Surrogate-model predictions

At the ML-r2SCAN+rVV10 level, Fd-3m Bi2Sn2O7(110) on R-3m KPrO2(10-14) shows an ideal work of separation of 1.07 J/m^2.
At the ML-r2SCAN+rVV10 level, Im-3m V (111) on an I4/m Nb5Te4 (110) substrate shows an ideal work of separation of 2.19 J/m^2.
At the ML-r2SCAN+rVV10 level, NiAl (110)/LaOCl (001) (remark: this method failed a lab check: a work of adhesion's change between two substrates) shows an ideal work of separation of 0.31 J/m^2.
According to ML-r2SCAN+rVV10, I4/mmm Pa(101) on R-3c Ga2O3(10-11) (remark: this method failed a lab check: work of separation) has an ideal work of separation of 4.03 J/m^2.
According to ML-r2SCAN+rVV10, I-42m Ag2BaGeS4 (100) on a P21/c GeS2 (001) substrate has an ideal work of separation of 0.24 J/m^2.
At the ML-r2SCAN+rVV10 level, Pm-3m FeRh (110) on a P4/mbm V3B2 (201) substrate shows an ideal work of separation of 5.03 J/m^2.
According to ML-r2SCAN+rVV10, I4/m Nb5Te4 (110) on a Fm-3m Pb (110) substrate has an ideal work of separation of 0.61 J/m^2.
According to ML-r2SCAN+rVV10, Fm-3m Rh (110) on a R-3m NaYS2 (0001) substrate (remark: this method failed a lab check: work of separation) has an ideal work of separation of 0.96 J/m^2.
According to ML-r2SCAN+rVV10, P6/mmm SrPd5 (0001) on a P6/mmm La10Si8O3 (10-10) substrate has an ideal work of separation of 3.72 J/m^2.
According to ML-r2SCAN+rVV10, P6/mmm SrPd5 (10-10) on a P63/mmc ZrNi3 (0001) substrate has an ideal work of separation of 3.95 J/m^2.
At the ML-r2SCAN+rVV10 level, Pm-3m YZn(100) on P-6m2 ZrTe(10-10) shows an ideal work of separation of 1.87 J/m^2.
At the ML-r2SCAN+rVV10 level, Fm-3m Th(111) on F-43m SiC(110) (remark: this method failed a lab check: work of separation) shows an ideal work of separation of 3.32 J/m^2.
At the ML-r2SCAN+rVV10 level, Fd-3m Si(110) on Immm Rb2PtS2(013) shows an ideal work of separation of 1.01 J/m^2.
According to ML-r2SCAN+rVV10, Fm-3m TaN(100) on I-42m V3S(110) has an ideal work of separation of 3.96 J/m^2.
According to ML-r2SCAN+rVV10, Pm-3n Mo3Si (100) on a P-62m Pt2Ge (10-10) substrate has an ideal work of separation of 4.4 J/m^2.
According to ML-r2SCAN+rVV10, P42/mnm SnO2 (110) on a F-43m ScAuSn (100) substrate has an ideal work of separation of 1.88 J/m^2.
According to ML-r2SCAN+rVV10, Pm-3m AuZn (111) on a Pm-3n Nb3Te (100) substrate has an ideal work of separation of 3.06 J/m^2.
According to ML-r2SCAN+rVV10, P6/mmm YSi2(10-11) on Pnma NiGe(001) has an ideal work of separation of 2.06 J/m^2.
According to ML-r2SCAN+rVV10, P63/mmc C (0001) on an Im-3m Mo (111) substrate has an ideal work of separation of 1.1 J/m^2.
At the ML-r2SCAN+rVV10 level, Fm-3m NdSe (100) on a Fddd TiSi2 (010) substrate shows an ideal work of separation of 1.58 J/m^2.
At the ML-r2SCAN+rVV10 level, Pm-3m HoRh(110) on Im-3m V(110) shows an ideal work of separation of 3.76 J/m^2.
At the ML-r2SCAN+rVV10 level, Im-3m Nb (100) on a Pnnm In4Se3 (010) substrate (remark: this method failed a lab check: work of separation) shows an ideal work of separation of 2.04 J/m^2.
At the ML-r2SCAN+rVV10 level, R-3m NaInSe2 (01-12) on an I41/a BaWO4 (112) substrate shows an ideal work of separation of 0.42 J/m^2.
According to ML-r2SCAN+rVV10, Fm-3m Al (111) on a Fm-3m Ar (110) substrate (remark: this method failed a lab check: work of separation) has an ideal work of separation of 0.13 J/m^2.
According to ML-r2SCAN+rVV10, Fm-3m CaF2(110) on Fd-3m Ge(100) has an ideal work of separation of 0.41 J/m^2.
At the ML-r2SCAN+rVV10 level, P63/mmc MoSe2 (0001) on a R-3 CrGeTe3 (0001) substrate shows an ideal work of separation of 0.28 J/m^2.
At the ML-r2SCAN+rVV10 level, Cmcm YGe3 (010) on a P63mc InN (10-10) substrate (remark: this method failed a lab check: work of separation) shows an ideal work of separation of 2.31 J/m^2.
At the ML-r2SCAN+rVV10 level, P42/mnm GeO2 (100) on a P4/nmm BaHCl (001) substrate shows an ideal work of separation of 0.58 J/m^2.
According to ML-r2SCAN+rVV10, P63/mmc Ti2AlC(0001) on Pm-3n Nb3Au(110) has an ideal work of separation of 4.25 J/m^2.
At the ML-r2SCAN+rVV10 level, Pnma P2O5(100) on Ia-3 AgSbF6(110) shows an ideal work of separation of 0.32 J/m^2.
At the ML-r2SCAN+rVV10 level, I4/mcm Co2B (101) on a P63/mmc ScTe (10-10) substrate shows an ideal work of separation of 1.73 J/m^2.
According to ML-r2SCAN+rVV10, Pnma Mg2SiO4 (100) on a Fdd2 Sr3P4 (010) substrate has an ideal work of separation of 0.94 J/m^2.